Estimated by a model fitted to DFT

{"formula": "orthorhombic VB(010) on cubic Pt(110)", "xc": "surrogate r2SCAN+rVV10", "ideal work of separation [J m⁻²]": 5.51}